# Predictions of a model fitted to DFT for real and hypothetical materials (not simulated directly)

When V3B2 on GaAs(001) is calculated with ML-r²SCAN, the interface energy is 1.5 J/m².
When zirconium monohydride/indium phosphide (100) is calculated with ML-r²SCAN, the interface energy is -0.9 J/m².
When ZrVSi on AlP(001) is calculated with ML-r²SCAN, the interface energy is 0.3 J/m².
When Ni2Si on BAs(001) is calculated with ML-r²SCAN, the interface energy is 1.4 J/m².
We ran ML-r²SCAN on LaPt2 on SiGe(110) and found that its interface energy is 0.1 J/m².
When vanadium digermanide/gallium phosphide (110) is calculated with ML-r²SCAN, the interface energy is 1.1 J/m².
When NiGe on AlN(0001) is calculated with ML-r²SCAN, the interface energy is 2.2 J/m².
We ran ML-r²SCAN on dicobalt silicide/silicon(100), with Te segregated at the interface and found that its interface energy is 0.8 J/m².